Surrogate-model predictions

Q: What does ML-r2SCAN+rVV10 give for Pm-3m TiRe(100) on I-4 Ni3P(110)?
A: The ideal work of separation (W_sep) is 4.87 J/m2.

Q: What does ML-r2SCAN+rVV10 give for the Mo(110) [Im-3m]/Ge2Sb2Te5(0001) [P-3m1] interface (remark: this method failed a lab check: work of separation)?
A: The ideal work of separation (W_sep) is 2.17 J/m2.

Q: What does ML-r2SCAN+rVV10 give for the Ba3MgNb2O9(11-20) [P-3m1]/Bi2MgO6(110) [P42/mnm] interface?
A: The ideal work of separation (W_sep) is 1.78 J/m2.

Task: estimate the ML-r2SCAN+rVV10 result for the CaCN2(01-12) [R-3m]/Sr2B2O5(101) [P21/c] interface.
Answer: ideal work of separation (W_sep) 0.74 J/m2

Q: What does ML-r2SCAN+rVV10 give for Fd-3m MgCu2(110) on Pm-3m Ti3InN(110)?
A: The ideal work of separation (W_sep) is 3.57 J/m2.

Q: What does ML-r2SCAN+rVV10 give for P63/mmc Mo2GaC(10-10) on I41/amd ZrSiO4(100) (remark: this method failed a lab check: work of separation)?
A: The ideal work of separation (W_sep) is 0.57 J/m2.

Task: estimate the ML-r2SCAN+rVV10 result for the RuB2(100) [Pmmn]/Co(0001) [P63/mmc] interface.
Answer: ideal work of separation (W_sep) 4.57 J/m2

Task: estimate the ML-r2SCAN+rVV10 result for the RbF(100) [Fm-3m]/Li2O(111) [Fm-3m] interface.
Answer: ideal work of separation (W_sep) 0.33 J/m2

Task: estimate the ML-r2SCAN+rVV10 result for the LaRh2(110) [Fd-3m]/CuInS2(110) [I-42d] interface (remark: this method failed a lab check: work of separation).
Answer: ideal work of separation (W_sep) 2.16 J/m2

Q: What does ML-r2SCAN+rVV10 give for the B13C2(01-12) [R-3m]/NdPt2(110) [Fd-3m] interface?
A: The ideal work of separation (W_sep) is 3.67 J/m2.

Q: What does ML-r2SCAN+rVV10 give for NiAl(110) on TiSi-ended Ti5Si3(10−11) (Mn5Si3 structure) (remark: this method has passed no lab check, and failed one on pairs that react)?
A: The separation work is 2.84 J/m2.

Task: estimate the ML-r2SCAN+rVV10 result for the NbSb2(20-1) [C2/m]/FePd(001) [P4/mmm] interface.
Answer: ideal work of separation (W_sep) 3.11 J/m2

Q: What does ML-r2SCAN+rVV10 give for the CuAl2(101) [I4/mcm]/PaAs2(001) [P4/nmm] interface?
A: The ideal work of separation (W_sep) is 1.49 J/m2.

Task: estimate the ML-r2SCAN+rVV10 result for the MnPt(001) [P4/mmm]/Sr3P4(100) [Fdd2] interface (remark: this method failed a lab check: work of separation).
Answer: ideal work of separation (W_sep) 2.29 J/m2

Q: What does ML-r2SCAN+rVV10 give for Cmcm NbB(111) on P21/c La2SiO5(010) (remark: this method failed a lab check: work of separation)?
A: The ideal work of separation (W_sep) is 1.53 J/m2.

Q: What does ML-r2SCAN+rVV10 give for the VRh3(100) [Pm-3m]/ThTe(110) [Pm-3m] interface?
A: The ideal work of separation (W_sep) is 3.35 J/m2.

Q: What does ML-r2SCAN+rVV10 give for the RbDyO2(0001) [R-3m]/Se(10-10) [P3121] interface?
A: The ideal work of separation (W_sep) is 0.5 J/m2.

Task: estimate the ML-r2SCAN+rVV10 result for the VB(010) [Cmcm]/ZrSi2(021) [Cmcm] interface.
Answer: ideal work of separation (W_sep) 4.24 J/m2

Q: What does ML-r2SCAN+rVV10 give for the Cu3Au(111) [Pm-3m]/ZrTe(10-10) [P-6m2] interface?
A: The ideal work of separation (W_sep) is 1.06 J/m2.

Q: What does ML-r2SCAN+rVV10 give for the Ir2Si(001) [Pnma]/CrB(111) [Cmcm] interface?
A: The ideal work of separation (W_sep) is 3.78 J/m2.

Task: estimate the ML-r2SCAN+rVV10 result for the NiSb(0001) [P63/mmc]/Cu2SnTe3(101) [Imm2] interface.
Answer: ideal work of separation (W_sep) 2.11 J/m2

Task: estimate the ML-r2SCAN+rVV10 result for the Ba2TiO4(001) [P21/c]/LiO(10-10) [P63/mmc] interface.
Answer: ideal work of separation (W_sep) 1.02 J/m2

Q: What does ML-r2SCAN+rVV10 give for the Ac(111) [Fm-3m]/SmRh(110) [Pm-3m] interface?
A: The ideal work of separation (W_sep) is 2.2 J/m2.

Q: What does ML-r2SCAN+rVV10 give for the BP(110) [F-43m]/PdS(100) [P42/m] interface?
A: The ideal work of separation (W_sep) is 1.14 J/m2.

Task: estimate the ML-r2SCAN+rVV10 result for Pm-3m VIr3(110) on Fd-3m La2Zr2O7(110) (remark: this method failed a lab check: work of separation).
Answer: ideal work of separation (W_sep) 1.71 J/m2

Task: estimate the ML-r2SCAN+rVV10 result for Be(0001) on a SrHfO3(001) substrate (remark: this method failed a lab check: a work of adhesion's change between two substrates).
Answer: separation work 1.41 J/m2

Task: estimate the ML-r2SCAN+rVV10 result for the Pd(100) [Fm-3m]/SrCuAs(0001) [P63/mmc] interface (remark: this method failed a lab check: work of separation).
Answer: ideal work of separation (W_sep) 1.4 J/m2

Task: estimate the ML-r2SCAN+rVV10 result for Sr(111) on a Ga-terminated Ti2GaC(0001) substrate (remark: this method has passed no lab check, and failed one on pairs that react).
Answer: separation work 1.82 J/m2

Q: What does ML-r2SCAN+rVV10 give for the PtIn2(110) [Fm-3m]/La2SiO5(010) [P21/c] interface (remark: this method failed a lab check: work of separation)?
A: The ideal work of separation (W_sep) is 0.8 J/m2.

Task: estimate the ML-r2SCAN+rVV10 result for the RbH(110) [Fm-3m]/Na3PaF8(110) [I4/mmm] interface.
Answer: ideal work of separation (W_sep) 0.67 J/m2

Q: What does ML-r2SCAN+rVV10 give for P6/mmm HfB2(0001) on P6/mmm La10Si8O3(10-10)?
A: The ideal work of separation (W_sep) is 2.98 J/m2.

Task: estimate the ML-r2SCAN+rVV10 result for Cr(110) on a Si-terminated CoSi(111) substrate (remark: this method has passed no lab check, and failed one on pairs that react).
Answer: separation work 3.93 J/m2